To the reader: each result here is what a machine-learned model estimates the named functional would give, not a calculation or measurement. Some random noise has been added.

The ML-r2SCAN+rVV10 data give the work of separation for the interface between Au(001) and PtCoO2(01-12) (delafossite structure) containing an amount of S equivalent to 0.20 ML (remark: this method has passed no lab check, and failed one on pairs that react) as 1.3 J m-2.
ML-r²SCAN | Ru(0001) on BaO-terminated BaZrO3(001) (cubic perovskite structure) with F at 6.6 atoms per nm² where the two meet (remark: not checked against measurements) | relaxed work of adhesion | about 0.80 J m-2
ML-r²SCAN predicts the work of separation (relaxed, with the impurity staying on whichever surface gives the lower energy) for Rh(111) in contact with Ti-terminated Ti3SiC2(0001) (312 MAX structure) across an interface containing 0.56 ML of N (remark: not checked against measurements) to be about 2.5 J m-2.
In ML-r2SCAN+rVV10, the film-substrate work of separation (including relaxation, with the impurity remaining on the surface where it is more stable) associated with a film of Cu(111) on Zr-terminated ZrB2(0001) (aluminium diboride structure) with 3.3 N atoms per square nanometre at the interface (remark: this method has passed no lab check, and failed one on pairs that react) is about 3.4 J m-2.
According to ML-r²SCAN, the relaxed work of separation (impurity left on the energetically preferred surface) for the Al3Sc(111)/Ta2C(01-11) (anti-CdI2 structure) interface after the addition of 9.8 atoms/nm² of O (remark: not checked against measurements) equals 1.4 J m-2.
The ML-r²SCAN number for the impurity-modified work of separation of B-terminated NbB2(0001) (aluminium diboride structure) coated with Be(0001), with an amount of S equivalent to 1/4 ML at the boundary (remark: not checked against measurements) is 0.13 J m-2.
Entry for the W(110)/ScB2(10-11) (aluminium diboride structure) junction incorporating 0.83 ML of C (remark: this method has passed no lab check, and failed one on pairs that react): ML-r2SCAN+rVV10 impurity-modified work of separation = 4.2 J m-2.
We report the ML-r2SCAN+rVV10 relaxed work of separation (impurity left on the energetically preferred surface) for the Pt(111)/CeO2(111) (fluorite structure) interface with O impurities at 6.7e14 cm⁻² (remark: this method failed a lab check: a work of adhesion's change between two substrates) as 0.63 J m-2.
In ML-r²SCAN, the separation energy per unit area (after relaxation, impurity kept on the side that minimizes the energy) associated with Pt(111) bonded to PbF2(111) (fluorite structure) with 5.0 atoms of Mg per square nanometre in between (remark: not checked against measurements) is about 1.8 J m-2.
ML-r²SCAN predicts the work of separation (relaxed, with the impurity staying on whichever surface gives the lower energy) for an interface holding 4.1 atoms of Al per square nanometre between Ga(010) and Al2O3(01-12) (corundum structure) (remark: not checked against measurements) to be 0.8 J m-2.
According to ML-r²SCAN, the relaxed separation work for LiCl(001) (rock salt structure) coated with Hf(0001), with 9.3e14 B atoms per square centimetre at the boundary (remark: not checked against measurements) equals 0.6 J m-2.
The ML-r²SCAN number for the film-substrate work of separation (including relaxation, with the impurity remaining on the surface where it is more stable) of Si2N2O(110) (sinoite structure) covered first with 3.0 atoms/nm² of O and then with Tl(0001) (remark: not checked against measurements) is 2.0 J m-2.
Property: work of separation (relaxed separated slabs minus the joined interface, per unit area, with the impurity on its preferred side); system: Zr-terminated ZrB2(0001) (aluminium diboride structure) covered first with 3.8 atoms/nm² of C and then with Ce(001) (remark: this method has passed no lab check, and failed one on pairs that react); ML-r2SCAN+rVV10 value: 3.2 J m-2.
We consider Ga(010)/WSi2(001) (molybdenum disilicide structure) with H at a coverage of 1 ML between film and substrate (remark: this method has passed no lab check, and failed one on pairs that react), for which the ML-r2SCAN+rVV10 relaxed separation energy per unit area is 1.7 J m-2.
For reference, the ML-r2SCAN+rVV10 interfacial work of separation for Ni(111) deposited over S impurities at 1.4e15 cm⁻² on ZrSiO4(101) (zircon structure) (remark: this method failed a lab check: a work of adhesion's change between two substrates) is about 0.7 J m-2.
Our ML-r2SCAN+rVV10 estimate of the relaxed work of separation for W(110) on Mo-terminated Mo2B(001) (CuAl2 structure) with S at a dose of 6.5e14 cm^-2 trapped beneath the film (remark: this method has passed no lab check, and failed one on pairs that react) is 1.97 J m-2.
